ordered NaCd0.5Zn0.5InAsP (Fmm2) by ML-DFT (r2SCAN) -> atomisation energy per atom 2.62 eV/atom